Output of a DFT surrogate for real and hypothetical materials (not calculations)

When In0.5Ga0.5P/In0.625Ga0.375P, pseudomorphic on Zn0.625Cd0.375Se(001) is calculated with ML-HSE06 + spin-orbit coupling (remark: this method failed a lab check), the VBM of the first layer relative to the second layer is 0.03 eV.
We ran ML-HSE06 + spin-orbit coupling on GaAs0.6875Sb0.3125/In0.125Al0.875As, pseudomorphic on GaSb(001) (remark: this method failed a lab check) and found that its VBM of the first layer relative to the second layer is 0.63 eV.
We ran ML-HSE06 + spin-orbit coupling on Zn0.5Cd0.5S/In0.125Ga0.875As on GaP(001) (remark: this method failed a lab check) and found that its VBM of the first layer relative to the second layer is -1.64 eV.
We ran ML-HSE06 + spin-orbit coupling on InP/In0.0625Al0.9375As, pseudomorphic on Al0.125Ga0.875As(001) (remark: this method failed a lab check) and found that its VBM of the first layer relative to the second layer is 0.18 eV.
We ran ML-HSE06 + spin-orbit coupling on Cd0.375Mg0.625Te/CdTe on GaSb(110) (remark: this method failed a lab check) and found that its VBM of the first layer relative to the second layer is -0.48 eV.
We ran ML-HSE06 + spin-orbit coupling on In0.8125Ga0.1875As0.6875P0.3125/GaAs0.4375Sb0.5625, pseudomorphic on GaAs0.8125Sb0.1875(001) (remark: this method failed a lab check) and found that its VBM of the first layer relative to the second layer is -0.55 eV.
We ran ML-HSE06 + spin-orbit coupling on In0.1875Ga0.8125As0.6875Sb0.3125/GaP on InP(001) (remark: this method failed a lab check) and found that its VBM of the first layer relative to the second layer is 0.36 eV.
We ran ML-HSE06 + spin-orbit coupling on In0.875Ga0.125As/AlAs, pseudomorphic on InP(001) (remark: this method failed a lab check) and found that its VBM of the first layer relative to the second layer is 0.50 eV.
We ran ML-HSE06 + spin-orbit coupling on In0.6875Al0.3125As0.6875P0.3125/Zn0.3125Mg0.6875Se, pseudomorphic on InP(110) (remark: this method failed a lab check) and found that its VBM of the first layer relative to the second layer is 1.34 eV.
When In0.0625Ga0.9375As/In0.25Al0.4375Ga0.3125As, pseudomorphic on GaAs(001) is calculated with ML-HSE06 + spin-orbit coupling (remark: this method failed a lab check), the VBM of the first layer relative to the second layer is 0.17 eV.
When Al0.4375Ga0.5625As0.0625Sb0.9375/Al0.0625Ga0.9375Sb, pseudomorphic on GaSb(110) is calculated with ML-HSE06 + spin-orbit coupling (remark: this method failed a lab check), the VBM of the first layer relative to the second layer is -0.20 eV.
We ran ML-HSE06 + spin-orbit coupling on Hg0.1875Zn0.8125Se/GaAs, pseudomorphic on GaAs(001) (remark: this method failed a lab check) and found that its VBM of the first layer relative to the second layer is -0.60 eV.
We ran ML-HSE06 + spin-orbit coupling on In0.3125Ga0.6875As/In0.125Ga0.875As, pseudomorphic on Si0.75Ge0.25(001) (remark: this method failed a lab check) and found that its VBM of the first layer relative to the second layer is 0.07 eV.
When Ge0.9375Sn0.0625/Si0.5625Ge0.3125Sn0.125, pseudomorphic on Si(001) is calculated with ML-HSE06 + spin-orbit coupling (remark: this method failed a lab check), the VBM of the first layer relative to the second layer is 0.44 eV.
When In0.3125Al0.6875As/In0.0625Al0.9375As, pseudomorphic on InP(001) is calculated with ML-HSE06 + spin-orbit coupling (remark: this method failed a lab check), the VBM of the first layer relative to the second layer is 0.06 eV.
We ran ML-HSE06 + spin-orbit coupling on Ge/ZnS0.5Se0.3125Te0.1875, pseudomorphic on AlSb(001) (remark: this method failed a lab check) and found that its VBM of the first layer relative to the second layer is 1.13 eV.
When In0.9375Ga0.0625As/Al0.25Ga0.75As0.625P0.375 on GaAs(110) is calculated with ML-HSE06 + spin-orbit coupling (remark: this method failed a lab check), the VBM of the first layer relative to the second layer is 0.65 eV.
We ran ML-HSE06 + spin-orbit coupling on GaAs0.3125Sb0.6875/In0.1875Al0.6875Ga0.125As, pseudomorphic on In0.8125Ga0.1875As0.3125P0.6875(110) (remark: this method failed a lab check) and found that its VBM of the first layer relative to the second layer is 0.95 eV.
When In0.1875Al0.8125As0.625P0.375/Zn0.875Mg0.125S0.3125Se0.6875, pseudomorphic on Zn0.75Cd0.25Se(001) is calculated with ML-HSE06 + spin-orbit coupling (remark: this method failed a lab check), the VBM of the first layer relative to the second layer is 0.60 eV.
When Al0.4375In0.5625P/GaAs0.8125P0.1875, pseudomorphic on GaAs(001) is calculated with ML-HSE06 + spin-orbit coupling (remark: this method failed a lab check), the VBM of the first layer relative to the second layer is -0.63 eV.
We ran ML-HSE06 + spin-orbit coupling on AlAs0.25P0.75/GaAs0.8125P0.1875 on Si0.75Ge0.25(001) (remark: this method failed a lab check) and found that its VBM of the first layer relative to the second layer is -0.93 eV.
When In0.9375Ga0.0625P0.4375Sb0.5625/In0.1875Al0.8125Sb, pseudomorphic on CdTe(110) is calculated with ML-HSE06 + spin-orbit coupling (remark: this method failed a lab check), the VBM of the first layer relative to the second layer is 0.04 eV.
When Al0.5625Ga0.4375Sb/In0.8125Ga0.1875P0.5Sb0.5, pseudomorphic on InAs0.8125P0.1875(001) is calculated with ML-HSE06 + spin-orbit coupling (remark: this method failed a lab check), the VBM of the first layer relative to the second layer is 0.16 eV.
When In0.75Al0.25As/In0.875Ga0.125P, pseudomorphic on In0.5Al0.5As(001) is calculated with ML-HSE06 + spin-orbit coupling (remark: this method failed a lab check), the VBM of the first layer relative to the second layer is 0.35 eV.